Estimates for ideal, clean interfaces

{"formula": "cubic LaPb3(111) grown on tetragonal MoO2(001)", "xc": "ML-r2SCAN+rVV10", "interface separation energy [J/m²]": 1.41}
{"formula": "cubic ZnGa2O4(110) grown on orthorhombic LaScO3(001)", "xc": "ML-r2SCAN+rVV10", "interface separation energy [J/m²]": 2.66}